Neural-network predictions for materials that may not exist (not first-principles results)

[ML-DFT-r2SCAN] Pt impurity in Rh at T = 600 K: free energy of solute segregation to grain boundaries = -0.22 eV
[ML-DFT-r2SCAN] Co impurity in Pd at T = 900 K: free energy of solute segregation to grain boundaries = -0.17 eV
[ML-DFT-r2SCAN] Cl impurity in Ag at T = 600 K: free energy of solute segregation to grain boundaries = -0.49 eV
[ML-DFT-r2SCAN] Ta impurity in Au at T = 800 K: free energy of solute segregation to grain boundaries = -0.15 eV